Estimated by a model fitted to DFT

compound, symmetry, system, method, remark, result
monoclinic HfO2, P21/c, complex of substitutional C on the O sublattice and Mo on the Hf site, estimated HSE06, shallow levels aren't counted, energy of the +4/+3 transition above the valence band top 2.32 eV
β-Ga2O3, -, In in place of one Ga atom paired with interstitial Cr, ML-predicted HSE06, shallow levels aren't counted, +2/+1 level relative to the VBM 2.72 eV
wurtzite AlN, -, Be_Al-Se_N pair, ML-predicted HSE06, shallow levels aren't counted, transition level above valence band (+2/0) 0.72 eV
alpha-quartz SiO2, P3221, Sb-on-Si substitution and one Ga atom in place of a host O atom on neighbouring sites, surrogate HSE06, shallow levels aren't counted, +1/0 level relative to the VBM 2.93 eV
α-Al2O3, R-3c, single Cd atom replacing Al and substitutional W on the Al site side by side, ML-HSE06, shallow levels aren't counted, +2/+1 thermodynamic level (from VBM) 2.91 eV
monoclinic ZrO2, -, Ca on Zr's site next to Mn on Zr's site, surrogate HSE06, shallow levels aren't counted, -1/-2 thermodynamic level (from VBM) 1.52 eV